| Compound | Functional | Remark | Work of separation [J/m²] |
|---|---|---|---|
| zirconium(0001)/K₂Pt(111) interface | ML-r²SCAN+rVV10 | this method failed a lab check | 1.3 |
| zinc gallate (100)/RbErS₂(101̄4) interface, lattice match 2 | ML-r²SCAN+rVV10 | this method failed a lab check | 1.3 |
| tungsten mononitride (101̄2)/rhombohedral indium monoselenide (0001) interface | ML-r²SCAN+rVV10 | this method failed a lab check | 1.7 |
| potassium magnesium fluoride (100)/zinc tungstate (010) interface | ML-r²SCAN+rVV10 | this method failed a lab check | 0.8 |
| P4/mmm FePt(101) on Pm-3m Ca3PN(110) | ML-r²SCAN+rVV10 | this method failed a lab check | 1.5 |
| NdZn(110)/yttrium niobate (221̄) interface | ML-r²SCAN+rVV10 | this method failed a lab check | 1.6 |
| tin sesquisulfide (001)/LaCuO₂(112̄0) interface | ML-r²SCAN+rVV10 | this method failed a lab check | 0.6 |
| Fm-3m Co2MnSi(110) on P213 RuSi(100) | ML-r²SCAN+rVV10 | this method failed a lab check | 4.0 |